{"compound": "Bi2TeSCl18", "space_group": "Pm, no. 6", "method": "ML-HSE06 hybrid DFT", "predicted energy gap [eV]": 2.83}